- hexagonal C(0001)/monoclinic MoO2(10-1) interface: ML-r²SCAN+rVV10 with HSE06 band edges (remark: this method failed a lab check) φBn 0.33 eV
- amorphous Y22.8La17.2O60: ML-r²SCAN with HSE06's shift (remark: a learned potential made the glass; this method failed a lab check) predicted optical gap E_opt from Tauc extrapolation 5.08 eV
- magnesium scandium zirconium nitride (MgScZrN3) (Imm2, orthorhombic), (010) facet, from the bulk band edges: ML-HSE06 ionization energy 4.43 eV
- Ti-Ni-Ir-Ru compound Ti2Ni5Ir3Ru (Cc, monoclinic): ML-r2SCAN predicted E_gap 0.00 eV